Surrogate-model predictions

crystal; system; theory; binding energy (positive if they attract) (La_Hf(-1) + O_i(0) → La_Hf–O_i(-1)) [eV]
m-HfO₂; La at the Hf position next to an O self-interstitial; ML-predicted hybrid DFT (HSE06); 0.58